Estimates, from a fitted model

For each compound: ML-estimated Young modulus [gigapascals]; ML-estimated highest phonon frequency [cm⁻¹]; ML-estimated indentation hardness [GPa]
YCoSb is 140, 228, 5.9
ordered Zr₀.₈Ti₀.₂C is 410, 604, 26.7
W0.2V0.8 is 140, 277, 4.01
Ge₀.₀₃Si₀.₉₇C₀.₉₈ is 430, 882, 28.8
TiMn₁.₅Al₀.₅ is 180, 369, 9.2
ZrMg₂C₂ [P-3m1] is 220, 569, 8.8
Ta0.71V0.29C is 504, 709, 32.6
Ta0.33Fe0.22Ga0.4275Tl0.0225 is 230, 316, 8.5